Machine-learning estimates:

Within ML-DFT-HSE06, PtGeO4 (I41/a) is found to have an estimated band gap of 2.81 eV.

GeK4 (Cmmm) was studied in ML-DFT-HSE06, where its estimated band gap equals 0.00 eV.

Within ML-G0W0 with spin-orbit coupling, SrCaSi (Pnma) is found to have an estimated band gap of 0.94 eV.

Tl2SrPaBr8 (P2/m) was studied in ML-DFT-HSE06, where its estimated band gap equals 3.14 eV.

Within ML-DFT-HSE06, NaLi3CdGe2SSe6 (Cc) is found to have an estimated band gap of 2.88 eV.

Within ML-G0W0 with spin-orbit coupling, BiGaO3 (R3c) is found to have an estimated band gap of 4.22 eV.

the cesium lutetium zinc telluride CsLuZnTe3 (#63) was studied in ML-DFT-HSE06, where its estimated band gap equals 2.10 eV.

Within ML-DFT-HSE06, the cesium gallium phosphide CsGaP2 (#14) is found to have an estimated band gap of 2.17 eV.

Within ML-DFT-HSE06, RaAl2GeS6 (#1) is found to have an estimated band gap of 3.93 eV.

Within ML-DFT-HSE06, NaInSb2O7 (#2) is found to have an estimated band gap of 3.22 eV.

Within ML-DFT-HSE06, the potassium lutetium hafnium oxide KLuHf2O6 (#44) is found to have an estimated band gap of 5.65 eV.

the lithium barium uranium nitride LiBaUN3 (#11) was studied in ML-DFT-HSE06, where its estimated band gap equals 2.19 eV.

Within ML-DFT-HSE06, the cadmium tin telluride Cd15SnTe16 (#217) is found to have an estimated band gap of 1.21 eV.

Within ML-DFT-HSE06, Sr4N2ClF (#166) is found to have an estimated band gap of 2.71 eV.

Within ML-DFT-HSE06, the rubidium yttrium scandium sulfide Rb3Y2ScS6 (#12) is found to have an estimated band gap of 3.15 eV.

Within ML-DFT-HSE06, CsAg5Br2I4 (Amm2) is found to have an estimated band gap of 2.61 eV.

Within ML-DFT-HSE06, SbUH2F4 (P-6m2) is found to have an estimated band gap of 0.44 eV.

Within ML-DFT-HSE06, CsGeSe3 (#148) is found to have an estimated band gap of 2.14 eV.

Within ML-evGW0, kesterite Ag2CdSnS4 is found to have an estimated band gap of 1.59 eV.

Within ML-DFT-HSE06, CuBe(CO3)2 (#148) is found to have an estimated band gap of 3.23 eV.

C15H8OCl4 (P1) was studied in ML-DFT-HSE06, where its estimated band gap equals 3.39 eV.

Within ML-DD-r²SCANH with spin-orbit coupling, NaMgZnAlTe4 (#82) is found to have an estimated band gap of 3.03 eV.

Within ML-DFT-HSE06, CaAgP3O9 (P-1) is found to have an estimated band gap of 5.12 eV.

Within ML-DFT-HSE06, K4Mg2CrOsO10 (#12) is found to have an estimated band gap of 1.23 eV.